In(Cd) in ordered CdSiAs₀.₅P₁.₅ in C2 was studied in ML-r2SCAN with HSE06 band edges (remark: further charges may be stable), where its (+1/0) level relative to the valence band maximum equals 1.9 eV.
Yᵢ in Sr₃Y₂Sn₁₃Te₁₅S₄ in P-6 was studied in ML-r2SCAN with HSE06 band edges (remark: further charges may be stable), where its (+1/0) level relative to the valence band maximum equals 0.9 eV.